# Estimates from a network trained on simulations for materials that may not exist (not first-principles results)

* Al2Ge2TeSe [R3m]: ML-r²SCAN+D4 shear modulus 20.9 GPa